Estimates from a network trained on simulations for possibly hypothetical materials (not simulated directly)

We ran ML-r2SCAN on SrAl in Pmmn and found that its highest plasma frequency is 2.28 eV.